Estimates from a network trained on simulations for possibly hypothetical materials

- tungsten, dilute Al impurity: ML-r2SCAN meta-GGA heat of solution with respect to the pure elemental solute 0.0 eV
- Sc₅As₂Ni₄ (space group C2/m), (101̄)-oriented surface: ML-r²SCAN+rVV10 surface energy per unit area 1.5 J m-2
- CdSr on top of SiO₂: ML-r2SCAN meta-GGA (remark: a learned potential made the glass; this method failed a lab check) metal gate effective work function 2.9 eV
- Hf₂Au/diamond (110): ML-r²SCAN with HSE06 band edges (remark: this method failed a lab check) φBn 4.4 eV
- KSb₀.₅Ta₀.₅O₃/Pb₀.₅Ba₀.₅TiO₃ heterojunction grown on AgNbO₃(001): an ML model of a dielectric-dependent hybrid with spin–orbit coupling (remark: this method failed a lab check) conduction band offset Ec(Ba₀.₅Pb₀.₅TiO₃) − Ec(KTa₀.₅Sb₀.₅O₃) -1.3 eV
- barium strontium copper oxide (Ba₃SrCu₈O₁₂) (space group P2₁): ML-r2SCAN meta-GGA average linear thermal expansion coefficient at 300 K 11 ppm/K
- RbCo(SO4)2 (space group P-1), (111) surface: ML-r²SCAN+U IP 7.6 eV
- cubic Rb₂PtCl₆ (110) covered by orthorhombic GdAlO₃ (100): ML-r²SCAN+rVV10 (remark: this method failed a lab check) work of separation 0.5 J m-2
- scandium silver gallium germanide (ScAg₂GaGe) (space group I4mm): ML-r2SCAN meta-GGA plasma frequency ωp 4.8 eV
- Sn (101)/single-layer BiOBr junction: ML-r²SCAN+rVV10 unrelaxed W_sep 0.3 J m-2
- selenium trioxide (space group Pbcn), (001)-oriented surface, from the bulk band edges: ML-HSE06 hybrid DFT IP 10.7 eV
- Y₆HoGaSi₉Ni₃ (space group Cmcm), (112)-oriented surface: an ML model of the study of adsorption in HSE06 (starting from r²SCAN's structures) adsorption energy E_ads of CO calculated with the HSE06 hybrid functional -1.7 eV
- iron palladium selenide (FePdSe₄) (space group C2/m): ML-r²SCAN+rVV10 bulk elastic modulus 50 GPa
- amorphous Si55Hf31Zr14 oxide: ML-r2SCAN meta-GGA (remark: a learned potential made the glass) static relative permittivity 9
- barium strontium thorium telluride (BaSrThTe₄) (space group I4̄2d): ML-r²SCAN+rVV10 effective mass (holes) 0.7 m0
- MnBiS₂Cl (space group C2/m): ML-r2SCAN meta-GGA estimated band gap 1.8 eV